Machine-learning estimates, not calculations

Within ML-HSE06, F in place of one O atom paired with Te at an O site in monoclinic HfO2 (space group P21/c) is found to have a binding energy (positive if they attract) (F_O(+1) + Te_O(+4) → F_O–Te_O(+5)) of -0.42 eV. A complex of substitutional lithium on the lanthanum sublattice and a N_O substitution in hexagonal La2O3 was studied in ML-HSE06 (remark: shallow levels aren't counted), where its +3/+2 level, VBM-referenced equals 1.67 eV.